Crystal, Symmetry, System, Functional, Remark, Result
Sc2MgAg, P4/mmm, -, ML-r2SCAN, -, formation energy -0.1 eV per atom
Ca2RhSb2, C2/m, -, ML-r2SCAN, -, formation energy -1.0 eV per atom
amorphous La59B41 oxide, -, -, ML-r2SCAN, a learned potential made the glass, static dielectric constant 17
calcium chromate(VI) (CaCrO4), #88, "(001) facet, from the bulk band edges", ML-HSE06, -, ionization energy 8.5 eV
interface between CuZn(110) and ruthenium diboride-structured OsB2(210), -, -, ML-r2SCAN+rVV10, this method failed a lab check, work of separation 2.8 J/m²
Cl10 O1 Rb4 Ru2, #139, "(103) facet, from the bulk band edges", ML-HSE06, -, ionization energy 6.4 eV
Bi3 Te4, #2, -, ML-r2SCAN+U, -, formation energy -0.2 eV per atom
Ca3Al2TiSe8, P21, -, ML-HSE06, -, predicted band gap 1.6 eV